Machine-learning estimates, not calculations

When the P4/mmm K2PdCl4(100)/R-3m KLuS2(0001) interface is calculated with ML-estimated r2SCAN+rVV10, the work of separation is 0.8 J/m².
When Al(001) on MoN(10−10) is calculated with ML-estimated r2SCAN+rVV10 (remark: this method has passed no lab check, and failed one on pairs that react), the work of separation is 2.4 J/m².
When the P63/mcm Zr5Ge3(0001)/I4/mmm Th2N2Te(101) interface is calculated with ML-estimated r2SCAN+rVV10 (remark: this method failed a lab check: work of separation), the work of separation is 1.9 J/m².
When the P4/mmm CuAu(001)/P4/mmm BaNb7O9(001) interface is calculated with ML-estimated r2SCAN+rVV10, the work of separation is 1.8 J/m².
We ran ML-estimated r2SCAN+rVV10 on the P-6m2 WN(10-10)/I-42d CdGeAs2(100) interface (remark: this method failed a lab check: work of separation) and found that its work of separation is 0.8 J/m².
When the Pm-3m Ni3Si(111)/Fm-3m Al(111) interface is calculated with ML-estimated r2SCAN+rVV10, the work of separation is 3.5 J/m².
When the P3m1 CuScS2(11-20)/F-43m TiNiSn(110) interface is calculated with ML-estimated r2SCAN+rVV10, the work of separation is 1.7 J/m².
When the I4/mmm NbPd3(001)/Cmcm YGe3(010) interface is calculated with ML-estimated r2SCAN+rVV10, the work of separation is 4.8 J/m².
We ran ML-estimated r2SCAN+rVV10 on the P42/mnm SnO2(100)/Pnma LaScO3(001) interface and found that its work of separation is 2.9 J/m².
We ran ML-estimated r2SCAN+rVV10 on the P-43n Ag3PO4(110)/I-42d CuGaTe2(110) interface and found that its work of separation is 0.8 J/m².
We ran ML-estimated r2SCAN+rVV10 on the I4/mmm In(001)/Im-3m Ir3Ge7(110) interface and found that its work of separation is 1.8 J/m².
We ran ML-estimated r2SCAN+rVV10 on the Pnma Ir3Si4(100)/P63/mmc LaSeF(10-10) interface (remark: this method failed a lab check: work of separation) and found that its work of separation is 0.8 J/m².